| Compound | Space group | System | Functional | Remark | Formation energy (charge 0, Fermi level at VBM) [eV] |
|---|---|---|---|---|---|
| CuGaSeS | #24 | Mn at the Ga position (MnGa), Δμ at the growth limit of lowest defect ΔH_f | ML-r2SCAN with HSE06 band edges | further charges may be stable | 0.49 |
| CaMgGe | #62 | As at the Ge position (AsGe), Δμ at the growth limit of lowest defect ΔH_f | ML-r2SCAN with HSE06 band edges | further charges may be stable | 0.45 |
| AlP | F-43m | S on P's site, in the growth that favours it most | ML-r2SCAN with HSE06 band edges | further charges may be stable | 0.97 |
| HfSe₂ | #164 | Te at the Hf position (TeHf), Δμ at the growth limit of lowest defect ΔH_f | ML-r2SCAN+rVV10 with HSE06 band edges | further charges may be stable | 1.34 |
| ZnPoO₃ | #161 | vacancy on the Po sublattice (VPo), Δμ at the growth limit of lowest defect ΔH_f | ML-r2SCAN with HSE06 band edges | further charges may be stable | 4.64 |
| Ca₃MoO₆ | #148 | vacancy on the Ca sublattice (VCa), Δμ at the growth limit of lowest defect ΔH_f | ML-r2SCAN with HSE06 band edges | further charges may be stable | 3.63 |
| KCu2VS4 | Ama2 | Mn on Cu's site, in the growth that favours it most | ML-r2SCAN with HSE06 band edges | further charges may be stable | 0.46 |
| Ca₂AlO₂(AsO₄) | #36 | Pb at the Al position (PbAl), Δμ at the growth limit of lowest defect ΔH_f | ML-r2SCAN with HSE06 band edges | further charges may be stable | 1.92 |
| Cu2MnSiTe3S | Cm | Te on S's site, in the growth that favours it most | ML-r2SCAN with HSE06 band edges | further charges may be stable | -0.09 |
| CdInSbTe | R3m | O on Sb's site, in the growth that favours it most | ML-r2SCAN+rVV10 with HSE06 band edges | further charges may be stable | 2.39 |
| Cd₂TeSe | #122 | vacancy on the Se sublattice (VSe), Δμ at the growth limit of lowest defect ΔH_f | ML-r2SCAN with HSE06 band edges | further charges may be stable | 1.44 |
| Dy2OS2 | P21/c | Cl on S's site, in the growth that favours it most | ML-r2SCAN with HSE06 band edges | further charges may be stable | 1.27 |
| ScTaO₄ | #13 | F at the O position (FO), Δμ at the growth limit of lowest defect ΔH_f | ML-r2SCAN with HSE06 band edges | further charges may be stable | 1.01 |
| MgCd₃S₄ | #215 | As at the Mg position (AsMg), Δμ at the growth limit of lowest defect ΔH_f | ML-r2SCAN+rVV10 with HSE06 band edges | further charges may be stable | 1.68 |
| CaCu₂S₂ | #164 | N at the S position (NS), Δμ at the growth limit of lowest defect ΔH_f | ML-r2SCAN with HSE06 band edges | further charges may be stable | 3.68 |
| Zn₂Sn₂As₃N | #5 | Al at the Zn position (AlZn), Δμ at the growth limit of lowest defect ΔH_f | ML-r2SCAN with HSE06 band edges | further charges may be stable | 1.02 |
| MoTe2 | R3m | interstitial H, in the growth that favours it most | ML-r2SCAN+rVV10 with HSE06 band edges | further charges may be stable | 1.59 |
| AgCuGa₂O₄ | #187 | Mg at the Cu position (MgCu), Δμ at the growth limit of lowest defect ΔH_f | ML-r2SCAN with HSE06 band edges | further charges may be stable | 3.05 |
| Nd₃Au₃Bi₄ | #220 | Os at the Bi position (OsBi), Δμ at the growth limit of lowest defect ΔH_f | ML-r2SCAN+rVV10 with HSE06 band edges | further charges may be stable | 3.13 |
| Ta2Pt3Se8 | Pbam | V on Ta's site, in the growth that favours it most | ML-r2SCAN with HSE06 band edges | further charges may be stable | 0.37 |
| CdAs₂ | #98 | Sb at the As position (SbAs), Δμ at the growth limit of lowest defect ΔH_f | ML-r2SCAN+rVV10 with HSE06 band edges | further charges may be stable | 0.35 |
| ZrNb₂AlIn₂N₇ | #6 | Ge at the In position (GeIn), Δμ at the growth limit of lowest defect ΔH_f | ML-r2SCAN with HSE06 band edges | further charges may be stable | 0.80 |
| Ag₂BeGeTe₄ | #82 | Ge antisite on the Te site (GeTe), Δμ at the growth limit of lowest defect ΔH_f | ML-r2SCAN with HSE06 band edges | further charges may be stable | 1.76 |
| Sr₃MoN₄ | #31 | S at the N position (SN), Δμ at the growth limit of lowest defect ΔH_f | ML-r2SCAN with HSE06 band edges | further charges may be stable | 2.42 |